Values estimated by a neural network for known or invented materials:

ML-r2SCAN meta-GGA predicts that Ac3Cl4O2 [#15] has a linear pressure coefficient of Eg of -10 meV/GPa. ML-r2SCAN+rVV10 gives the strontium actinium silver selenide SrAcAgSe3 [#63] a linear pressure coefficient of Eg of -6 meV/GPa.